Properties predicted by machine learning (not calculations)

ML-r2SCAN+U gives one manganese and one sulfur atom with their lattice sites swapped in MnS2O5 (#60) (charge: 0) a ΔE for site exchange of a nearby atom pair of 2.35 eV.
ML-r2SCAN predicts that one sulfur and one tellurium atom with their lattice sites swapped in ordered HgTe0.75S0.25 (#215) (charge: 0) has a ΔE for site exchange of a nearby atom pair of 0.03 eV.
ML-r2SCAN gives one indium and one silicon atom with their lattice sites swapped in Sc3InSi3 (#12) (charge: 0) a ΔE for site exchange of a nearby atom pair of 1.11 eV.
ML-r2SCAN gives one platinum and one sodium atom with their lattice sites swapped in NaPtCu (#74) (charge: 0) a ΔE for site exchange of a nearby atom pair of 1.78 eV.
ML-r2SCAN predicts that one tin and one magnesium atom with their lattice sites swapped in MgSnO2 (#29) (charge: 0) has a ΔE for site exchange of a nearby atom pair of 1.77 eV.
ML-r2SCAN predicts that one carbon and one nitrogen atom with their lattice sites swapped in Nb3C2N (#71) (charge: 0) has a ΔE for site exchange of a nearby atom pair of -0.09 eV.
ML-r2SCAN gives one sodium and one zinc atom with their lattice sites swapped in NaZn(CO3)(OH) (#31) (charge: 0) a ΔE for site exchange of a nearby atom pair of 1.19 eV.
ML-r2SCAN+rVV10 predicts that one antimony and one copper atom with their lattice sites swapped in CuSb (#164) (charge: 0) has a ΔE for site exchange of a nearby atom pair of 1.89 eV.
ML-r2SCAN gives one zinc and one platinum atom with their lattice sites swapped in LaPtZn (#189) (charge: 0) a ΔE for site exchange of a nearby atom pair of 0.95 eV.
ML-r2SCAN gives one antimony and one cadmium atom with their lattice sites swapped in Pr2Cd3Sb4 (#15) (charge: 0) a ΔE for site exchange of a nearby atom pair of 1.89 eV.
ML-r2SCAN gives one yttrium and one niobium atom with their lattice sites swapped in Y3NbO7 (#72) (charge: 0) a ΔE for site exchange of a nearby atom pair of 1.27 eV.
ML-r2SCAN predicts that Li and Sb on each other's sites in Li3SbBi4 (I-42m) (charge: 0) has a ΔE for site exchange of a nearby atom pair of 0.72 eV.
ML-r2SCAN predicts that Ga and Al on each other's sites in Mg17Sc3AlGa4 (P-6m2) (charge: 0) has a ΔE for site exchange of a nearby atom pair of -0.02 eV.
ML-r2SCAN predicts that one cobalt and one vanadium atom with their lattice sites swapped in VCo2 (#71) (charge: 0) has a ΔE for site exchange of a nearby atom pair of 0.53 eV.
ML-r2SCAN predicts that Cu and La on each other's sites in La6Cu2In (P21/c) (charge: 0) has a ΔE for site exchange of a nearby atom pair of 1.78 eV.
ML-r2SCAN predicts that one calcium and one mercury atom with their lattice sites swapped in CaHg2O3 (#5) (charge: 0) has a ΔE for site exchange of a nearby atom pair of 0.99 eV.
ML-r2SCAN predicts that B and Cu on each other's sites in CuBS2 (I-42d) (charge: 0) has a ΔE for site exchange of a nearby atom pair of 2.64 eV.
ML-r2SCAN gives one indium and one calcium atom with their lattice sites swapped in Ca3InN (#221) (charge: 0) a ΔE for site exchange of a nearby atom pair of 2.94 eV.
ML-r2SCAN gives one gallium and one palladium atom with their lattice sites swapped in YPdGa (#189) (charge: 0) a ΔE for site exchange of a nearby atom pair of 0.84 eV.
ML-r2SCAN+rVV10 predicts that one molybdenum and one tellurium atom with their lattice sites swapped in Te3MoSe8 (#187) (charge: 0) has a ΔE for site exchange of a nearby atom pair of 1.57 eV.
ML-r2SCAN gives one sodium and one uranium atom with their lattice sites swapped in Na3UN3 (#140) (charge: 0) a ΔE for site exchange of a nearby atom pair of 3.86 eV.
ML-r2SCAN predicts that one molybdenum and one nickel atom with their lattice sites swapped in Ni3MoN4 (#31) (charge: 0) has a ΔE for site exchange of a nearby atom pair of 3.38 eV.
ML-r2SCAN predicts that Au and C on each other's sites in Y6Ag3Ge2Au2C2 (R-3m) (charge: 0) has a ΔE for site exchange of a nearby atom pair of 1.49 eV.
ML-r2SCAN predicts that one yttrium and one gold atom with their lattice sites swapped in YAu3 (#59) (charge: 0) has a ΔE for site exchange of a nearby atom pair of 2.42 eV.
ML-r2SCAN predicts that Ga and Zr on each other's sites in ZrGa2 (Fd-3m) (charge: 0) has a ΔE for site exchange of a nearby atom pair of 2.79 eV.
ML-r2SCAN gives one copper and one tin atom with their lattice sites swapped in ErCuSn (#189) (charge: 0) a ΔE for site exchange of a nearby atom pair of 1.78 eV.
ML-r2SCAN gives one germanium and one boron atom with their lattice sites swapped in Ge2B2O7 (#160) (charge: 0) a ΔE for site exchange of a nearby atom pair of 2.38 eV.
ML-r2SCAN gives one lithium and one cerium atom with their lattice sites swapped in LiCeB9 (#12) (charge: 0) a ΔE for site exchange of a nearby atom pair of 2.42 eV.
ML-r2SCAN gives Zn and As on each other's sites in Zn12AsP3N4 (P-3) (charge: 0) a ΔE for site exchange of a nearby atom pair of 2.08 eV.
ML-r2SCAN gives one hydrogen and one silicon atom with their lattice sites swapped in Cr5SiH2 (#115) (charge: 0) a ΔE for site exchange of a nearby atom pair of 1.72 eV.
ML-r2SCAN gives one copper and one zinc atom with their lattice sites swapped in CuZn2AlSe4 (#121) (charge: 0) a ΔE for site exchange of a nearby atom pair of 0.29 eV.
ML-r2SCAN predicts that one silver and one indium atom with their lattice sites swapped in Y4Ag3In (#166) (charge: 0) has a ΔE for site exchange of a nearby atom pair of 0.04 eV.